Surrogate-model predictions

polar orthorhombic HfO2, nearest-neighbour configuration of one Li atom in an interstitial position and Sr at a site normally held by Hf
functional: estimated HSE06
fixed-charge binding energy (q = -3): 0.25 eV

diamond cubic Si [Fd-3m], interstitial Be next to interstitial Cl
functional: ML-predicted HSE06
binding energy of the pair in charge state +1: 1.2 eV

alpha-SnO [P4/nmm], nearest-neighbor pair of Ti in place of one Sn atom and Sc in place of one Sn atom
functional: ML-HSE06
binding energy for E_F pinned at mid-gap: 0.01 eV

beta-Ga2O3 [C2/m], nearest-neighbour configuration of an interstitial Cl atom and Mo on the Ga sublattice
functional: estimated HSE06
pair binding energy at total charge -1: 0.61 eV

monoclinic ZrO2, B on the Zr site next to Ge substituting for Zr
functional: ML-HSE06
binding energy associated with B_Zr(+1) + Ge_Zr(+1) → B_Zr–Ge_Zr(+2): 0.73 eV

α-Al2O3, single Fe atom replacing Al paired with La occupying one Al site at nearest-neighbour distance
functional: estimated HSE06
energy gain upon Fe_Al(+1) + La_Al(+1) → Fe_Al–La_Al(+2): 0.39 eV

wurtzite ZnO, one Nb atom in place of a host Zn atom and Fe at a site normally held by Zn side by side
functional: surrogate HSE06
binding energy of the pair in charge state +2: 0.26 eV

germanium, Al_Ge-Zn_Ge pair
functional: estimated HSE06
binding energy with the Fermi level at mid-gap: -0.78 eV